Machine-learning estimates, not calculations

Calculations on P43212 Cu2S(102) on Fm-3m TmN(100) with surrogate r2SCAN+rVV10 yield an ideal work of separation of 1.3 J/m^2.
With surrogate r2SCAN+rVV10, we obtain for HoTe(100) covered by Hf(10-10) an ideal work of separation of 1.9 J/m^2.
Calculations on SnSe2(0001) covered by Bi(0001) with surrogate r2SCAN+rVV10 (remark: this method failed a lab check: work of separation) yield an ideal work of separation of 0.4 J/m^2.
With surrogate r2SCAN+rVV10, we obtain for Bi2Se3O10(110) covered by PdCoO2(01-12) (remark: this method failed a lab check: work of separation) an ideal work of separation of 0.7 J/m^2.
With surrogate r2SCAN+rVV10, we obtain for NbIr(110) covered by Hf2Si(101) an ideal work of separation of 4.4 J/m^2.
With surrogate r2SCAN+rVV10, we obtain for CoPt(101) covered by α-W(111) an ideal work of separation of 4.8 J/m^2.
Calculations on ZnTiO3(0001) covered by NdZn(111) with surrogate r2SCAN+rVV10 (remark: this method failed a lab check: work of separation) yield an ideal work of separation of 2.7 J/m^2.
Calculations on CuInS2(101) covered by BeF2(10-10) with surrogate r2SCAN+rVV10 yield an ideal work of separation of 0.9 J/m^2.
Calculations on Gd3GaO6(110) covered by Ba3SnO(100) with surrogate r2SCAN+rVV10 (remark: this method failed a lab check: work of separation) yield an ideal work of separation of 1.3 J/m^2.
Calculations on RbGeI3(100) covered by monoclinic Ga2O3(100) with surrogate r2SCAN+rVV10 yield an ideal work of separation of 0.2 J/m^2.
With surrogate r2SCAN+rVV10, we obtain for Pnma FeB(110) on R-3m SrCN2(11-20) (remark: this method failed a lab check: work of separation) an ideal work of separation of 0.8 J/m^2.
Calculations on Ca4Bi2O(001) covered by BaSnO3(100) with surrogate r2SCAN+rVV10 yield an ideal work of separation of 1.7 J/m^2.
Calculations on KSmS2(10-14) covered by VIr3(100) with surrogate r2SCAN+rVV10 (remark: this method failed a lab check: work of separation) yield an ideal work of separation of 1.9 J/m^2.
With surrogate r2SCAN+rVV10, we obtain for K2PtCl6(111) covered by Cu(110) (remark: this method failed a lab check: work of separation) an ideal work of separation of 1 J/m^2.
Calculations on Fm-3m TaN(100) on P-3m1 Ge2Sb2Te5(0001) with surrogate r2SCAN+rVV10 (remark: this method failed a lab check: work of separation) yield an ideal work of separation of 0.8 J/m^2.
With surrogate r2SCAN+rVV10, we obtain for AgCu2PS4(010) covered by KCl(110) an ideal work of separation of 0.3 J/m^2.
Calculations on LaNi2(110) covered by Pd7Se4(010) with surrogate r2SCAN+rVV10 yield an ideal work of separation of 3.4 J/m^2.
Calculations on CoPt(100) covered by YRh2(110) with surrogate r2SCAN+rVV10 yield an ideal work of separation of 4.5 J/m^2.
Calculations on TaAs2(20-1) covered by MgB2(10-10) with surrogate r2SCAN+rVV10 yield an ideal work of separation of 2.4 J/m^2.
Calculations on BaSnO3(100) covered by MoSi2(001) with surrogate r2SCAN+rVV10 (remark: this method failed a lab check: work of separation) yield an ideal work of separation of 2.3 J/m^2.
With surrogate r2SCAN+rVV10, we obtain for hexagonal CdS(10-10) covered by Pd7Se4(010) (remark: this method failed a lab check: work of separation) an ideal work of separation of 1.1 J/m^2.
Calculations on P6/mmm CoSn(20-21) on P-3m1 SrZn2As2(10-11) with surrogate r2SCAN+rVV10 (remark: this method failed a lab check: work of separation) yield an ideal work of separation of 1.1 J/m^2.
With surrogate r2SCAN+rVV10, we obtain for Ca2ZnN2(001) covered by ScPt3(100) (remark: this method failed a lab check: work of separation) an ideal work of separation of 1.7 J/m^2.
With surrogate r2SCAN+rVV10, we obtain for P63/mmc Zn(10-10) on P-3m1 ZrS2(0001) (remark: this method failed a lab check: work of separation) an ideal work of separation of 0.5 J/m^2.